Machine-learning estimates for possibly hypothetical materials

| Compound | Space group | Functional | Remark | Result |
|---|---|---|---|---|
| glassy Hf0.65Sr0.18Zr0.17OxNy (N/(N+O) = 0.43) | - | ML-r²SCAN with HSE06's shift | a learned potential made the glass; this method failed a lab check | estimated Tauc optical gap 3.31 eV |
| Cu(001) on Zr-ended Zr2SnC(0001) (211 MAX structure) | - | ML-r²SCAN+rVV10 | this method failed a lab check | ideal work of separation 3.94 J m⁻² |
| amorphous Si71Mg23Y3B3 oxide | - | ML-r²SCAN+rVV10 | a learned potential made the glass | Young's modulus (Y) 74 GPa |
| Si12Sn4C2N6O3 | #2 | ML-r²SCAN | - | K0 70 GPa |